Learned estimates of DFT results for materials that may not exist.

Calculations on Y3CuO5 [No. 148] with ML-r²SCAN yield a static dielectric constant ε0 of 14.
Calculations on Ba2LaFe3O8 [P1] with ML-r2SCAN+U and HSE06 yield a static dielectric constant ε0 of 25.
Calculations on CdZn3Se4 [No. 216] with ML-r²SCAN yield a static dielectric constant ε0 of 10.
With ML-r²SCAN, we obtain for TmPaO4 [No. 13] a static dielectric constant ε0 of 21.
With ML-r²SCAN, we obtain for Rb2(H3PO4)(SO4) [No. 7] a static dielectric constant ε0 of 5.6.
With ML-r2SCAN+rVV10, we obtain for Ba2MgI6 [No. 14] a static dielectric constant ε0 of 9.
With ML-r2SCAN and r2SCAN+rVV10, we obtain for CdMg3Se4 [No. 38] a static dielectric constant ε0 of 7.
With ML-HSEsol, we obtain for Sr5Ca10Te2As6S4 [No. 63] a static dielectric constant ε0 of 16.
With ML-HSE06, we obtain for Tl6Ge2O7 [No. 147] a static dielectric constant ε0 of 17.
With ML-r²SCAN, we obtain for chromium diphosphide (CrP2) [No. 194] a static dielectric constant ε0 of 29.
With ML-r2SCANh, we obtain for RbAgF4 [No. 140] a static dielectric constant ε0 of 4.4.
With ML-r2SCAN+U and HSE06, we obtain for lithium cobalt phosphate (LiCoPO4) [No. 9] a static dielectric constant ε0 of 5.7.
With ML-r²SCAN, we obtain for KNaAcTaO5 [No. 129] a static dielectric constant ε0 of 13.
Calculations on La4Ti2ReO12 [R-3] with ML-r2SCAN+U and HSE06 yield a static dielectric constant ε0 of 36.
With ML-r²SCAN, we obtain for Al2Zn3Se3S3 [No. 146] a static dielectric constant ε0 of 8.
With ML-r2SCAN+rVV10, we obtain for Li2Sr2Te3 [R-3m] a static dielectric constant ε0 of 10.
With ML-r2SCAN+U, with HSE06's ε∞, we obtain for BaU2O6 [No. 123] a static dielectric constant ε0 of 24.
Calculations on TiSnC2 [I-42d] with ML-r²SCAN yield a static dielectric constant ε0 of 18.
With ML-r2SCAN+U and HSE06, we obtain for double perovskite Sr2CrSbO6 [No. 12] a static dielectric constant ε0 of 16.
Calculations on CsKS [No. 129] with ML-r2SCAN and r2SCAN+rVV10 yield a static dielectric constant ε0 of 8.
Calculations on strontium yttrium oxide (SrY2O4) [No. 38] with ML-r²SCAN yield a static dielectric constant ε0 of 18.
With ML-r2SCAN+U and HSE06, we obtain for Sr7Cu8MgO16 [P21/c] a static dielectric constant ε0 of 13.
With ML-r2SCANh, we obtain for MgAu2O4 [No. 15] a static dielectric constant ε0 of 11.
Calculations on K2Ca6Tl3Ge4Cl25 [No. 163] with ML-r2SCAN+rVV10 and HSE06 yield a static dielectric constant ε0 of 11.
Calculations on CuGaSi2As4 [I-42m] with ML-r2SCANh yield a static dielectric constant ε0 of 13.
With ML-r²SCAN, we obtain for SiAs2 [Pbam] a static dielectric constant ε0 of 11.
With ML-r2SCAN and HSE06, we obtain for CdCr2Se4 [Fd-3m] a static dielectric constant ε0 of 11.
Calculations on PdSc7B24O48 [No. 1] with ML-r2SCANh yield a static dielectric constant ε0 of 5.9.
With ML-r²SCAN, we obtain for TbSi3TeClO9 [Pnma] a static dielectric constant ε0 of 8.
Calculations on CH3AgO3 [No. 33] with ML-r2SCAN and r2SCAN+rVV10 yield a static dielectric constant ε0 of 5.7.
With ML-r2SCAN and r2SCAN+rVV10, we obtain for BaSnS2 [No. 62] a static dielectric constant ε0 of 18.
With ML-r2SCANh, we obtain for GaRhO3 [No. 185] a static dielectric constant ε0 of 11.